Estimated by a model fitted to DFT

## wurtzite GaN (P63mc), (Zr(Ga)–Ga(i)) defect complex
ML-estimated DFT-HSE06 results
remark: shallow levels aren't counted
ε(+/0) − E_v: 2.83 eV

## m-HfO2, (Ca(Hf)–Te(O)) defect complex
ML-DFT-HSE06 results
remark: shallow levels aren't counted
ε(4+/2+) − E_v: 1.41 eV

## monoclinic ZrO2 (P21/c), (C(Zr)–V(O)) defect complex
surrogate DFT-HSE06 results
remark: shallow levels aren't counted
acceptor ionization energy (0/-): 4.15 eV